Estimated by a model fitted to DFT

Q: What does ML-estimated r2SCAN+rVV10 give for the SrN₂O₆(100) [Pa3̄]/AlInP₂(001) [P4̄m2] [zincblende (100)] interface?
A: The ideal work of separation (W_sep) is 0.3 J m⁻².

Q: What does ML-estimated r2SCAN+rVV10 give for the TaC(100) [Fm3̄m]/TbZn(110) [Pm3̄m] interface?
A: The ideal work of separation (W_sep) is 2.3 J m⁻².

Q: What does ML-estimated r2SCAN+rVV10 give for the Mg(101̄1) [P6₃/mmc]/NbIr(101) [P4/mmm] interface?
A: The ideal work of separation (W_sep) is 2.7 J m⁻².

Q: What does ML-estimated r2SCAN+rVV10 give for the TaNi₂(001) [I4/mmm]/TiAlN₂(001) [P4/mmm] [rock salt (100)] interface?
A: The ideal work of separation (W_sep) is 3.3 J m⁻².